Surrogate-model predictions

estimated r2SCAN+rVV10 predicts that W (110) (Im-3m) deposited on rhombohedral CaGa2As2 (10-14) (remark: this method failed a lab check: work of separation) has a work of separation per unit area of 2.12 J/m2. estimated r2SCAN+rVV10 predicts that cubic LaPt2 (100) deposited on tetragonal FePt (101) has a work of separation per unit area of 2.92 J/m2. estimated r2SCAN+rVV10 gives cubic ScS (100) deposited on cubic CuCl (100) (remark: this method failed a lab check: work of separation) a work of separation per unit area of 1.07 J/m2. estimated r2SCAN+rVV10 gives P-6m2 ZrTe(10-11) on C2/c CaAl4O7(100) (remark: this method failed a lab check: work of separation) a work of separation per unit area of 1.12 J/m2. estimated r2SCAN+rVV10 gives cubic PtIn2 (111) deposited on hexagonal Sc5Si3 (0001) a work of separation per unit area of 2.35 J/m2. estimated r2SCAN+rVV10 gives cubic Th (111) deposited on hexagonal VB2 (10-11) a work of separation per unit area of 3.21 J/m2. estimated r2SCAN+rVV10 predicts that tetragonal Nb5Ge3 (110) deposited on cubic FeNi3 (111) has a work of separation per unit area of 4 J/m2. estimated r2SCAN+rVV10 predicts that tetragonal CoPt (001) deposited on rhombohedral InSe (0001) (remark: this method failed a lab check: work of separation) has a work of separation per unit area of 1.33 J/m2. estimated r2SCAN+rVV10 predicts that the YSi (010)–Ni (111) interface (remark: this method has passed no lab check, and failed one on pairs that react) has an interface separation energy of 3.06 J/m2. estimated r2SCAN+rVV10 gives Ccce AuSn4(001) on I4/mmm WSi2(101) a work of separation per unit area of 1.46 J/m2. estimated r2SCAN+rVV10 gives orthorhombic Bi2Al4O9 (100) deposited on orthorhombic LaFeO3 (100) a work of separation per unit area of 0.85 J/m2. estimated r2SCAN+rVV10 gives P4/mmm TaRu(110) on Fm-3m LaMg3(111) a work of separation per unit area of 2.72 J/m2. estimated r2SCAN+rVV10 gives Pm-3n V3Sb(100) on P63/mmc Cr2AlC(0001) a work of separation per unit area of 4.52 J/m2. estimated r2SCAN+rVV10 predicts that cubic MgAu (110) deposited on orthorhombic LaAsTe (001) (remark: this method failed a lab check: work of separation) has a work of separation per unit area of 1.04 J/m2. estimated r2SCAN+rVV10 gives hexagonal YSi2 (11-20) deposited on orthorhombic BaCu2S2 (100) (remark: this method failed a lab check: work of separation) a work of separation per unit area of 1.88 J/m2. estimated r2SCAN+rVV10 predicts that tetragonal MnPd (001) deposited on rhombohedral CdCl2 (0001) (remark: this method failed a lab check: work of separation) has a work of separation per unit area of 0.75 J/m2.